Predictions of a model fitted to DFT for known or invented materials (not simulated directly):

## RbRh2Ge2 (space group I4/mmm), germanium–rhodium anti-site defect pair, charge: 0
ML-r²SCAN results
energy to exchange two nearby atoms: 3.56 eV